Calculated results with some random noise added

approximate HSE06 run on monoclinic HfO2, oxygen divacancy (remark: at or just beyond a band edge in HSE06) finished: charge-state transition level (-3/-4) under the CBM = -0.11 eV